Machine-learning estimates, not calculations

{"formula": "ZrTe(10-10)/Zr(10-10) junction", "xc": "ML-estimated r²SCAN+rVV10", "work of separation W_sep [J m-2]": 2}
{"formula": "bcc W(100)/Pt2Ge3(201) junction", "xc": "ML-estimated r²SCAN+rVV10", "work of separation W_sep [J m-2]": 4.2}
{"formula": "layered boron nitride-structured BN(0001) with a Pd(001) overlayer", "xc": "ML-estimated r²SCAN+rVV10", "remark": "this method failed its lab check", "work of separation W_sep [J m-2]": 0.6}
{"formula": "TiSi(210)/Ta3Al2C(100) junction", "xc": "ML-estimated r²SCAN+rVV10", "work of separation W_sep [J m-2]": 3.4}